Machine-learning estimates, not calculations

Formula	Theory	Remark	Result
film of TaO2(101) on ZrCl2(0001)	ML-predicted r2SCAN+rVV10	this method failed a lab check: work of separation	work of separation (WoS) 0.4 J/m2
film of Rh(110) on Ta(110)	ML-predicted r2SCAN+rVV10	-	work of separation (WoS) 6.13 J/m2
P63mc BeO(11-20) on F-43m ZnTe(110)	ML-predicted r2SCAN+rVV10	-	work of separation (WoS) 0.22 J/m2
film of Pd(100) on Hf3Si2(111)	ML-predicted r2SCAN+rVV10	-	work of separation (WoS) 4.95 J/m2
film of YPO4(100) on As2SO6(001)	ML-predicted r2SCAN+rVV10	-	work of separation (WoS) 0.47 J/m2
film of Mo3Al2C(110) on TiAl3(001)	ML-predicted r2SCAN+rVV10	-	work of separation (WoS) 3.67 J/m2
film of Pd13Te3(111) on Sb(0001)	ML-predicted r2SCAN+rVV10	-	work of separation (WoS) 1.93 J/m2
film of CuAu(001) on LaRu2(100)	ML-predicted r2SCAN+rVV10	-	work of separation (WoS) 3.29 J/m2
P6/mmm ZrB2(0001) on I4/mmm Sr2TiO4(001)	ML-predicted r2SCAN+rVV10	this method failed a lab check: work of separation	work of separation (WoS) 1.11 J/m2
film of Sn(100) on TiNiSn(110)	ML-predicted r2SCAN+rVV10	this method failed a lab check: work of separation	work of separation (WoS) 2.01 J/m2
Sb(0001) on TaN(001) (rock salt structure)	ML-predicted r2SCAN+rVV10	this method has passed no lab check, and failed one on pairs that react	interfacial cleavage energy 1.23 J/m2
film of FeRh(111) on CoSi(100)	ML-predicted r2SCAN+rVV10	-	work of separation (WoS) 3.63 J/m2
film of LiPd(10-10) on Bi2OS2(001)	ML-predicted r2SCAN+rVV10	this method failed a lab check: work of separation	work of separation (WoS) 1.33 J/m2
film of Si(100) on Ta2O5(110)	ML-predicted r2SCAN+rVV10	-	work of separation (WoS) 1.34 J/m2
film of NbP(001) on triclinic HfZrO4(101) [baddeleyite (-101)]	ML-predicted r2SCAN+rVV10	this method failed a lab check: work of separation	work of separation (WoS) 2.45 J/m2
film of YIr2(110) on Co2MnSi(211)	ML-predicted r2SCAN+rVV10	-	work of separation (WoS) 3.93 J/m2
Cu(111)/Mo2N(101) (anti-anatase structure) interface	ML-predicted r2SCAN+rVV10	this method has passed no lab check, and failed one on pairs that react	interfacial cleavage energy 2.81 J/m2
I4/mmm In(101) on F-43m InP(100)	ML-predicted r2SCAN+rVV10	this method failed a lab check: work of separation	work of separation (WoS) 1.2 J/m2
film of CuGaSe2(101) on SrY2O4(101)	ML-predicted r2SCAN+rVV10	-	work of separation (WoS) 0.66 J/m2
film of LaPb3(100) on NiMnSb(110)	ML-predicted r2SCAN+rVV10	-	work of separation (WoS) 1.6 J/m2
film of Ta2Se3(10-1) on CsCl(110)	ML-predicted r2SCAN+rVV10	this method failed a lab check: work of separation	work of separation (WoS) 0.39 J/m2
Ba(110)/Ca-ended CaZrO3(010) (orthorhombic perovskite structure) interface	ML-predicted r2SCAN+rVV10	this method failed a lab check: a work of adhesion's change between two substrates	interfacial cleavage energy 0.75 J/m2
film of SrNb4O6(001) on As2Se3(010)	ML-predicted r2SCAN+rVV10	this method failed a lab check: work of separation	work of separation (WoS) 0.91 J/m2
film of SrMg2Bi2(0001) on SrIn2P2(0001)	ML-predicted r2SCAN+rVV10	-	work of separation (WoS) 1.07 J/m2